Ca2Si(001) on top of ZnO(10-10); ML-r²SCAN+rVV10 with HSE06 band edges; valence offset (film less substrate): 2.76 eV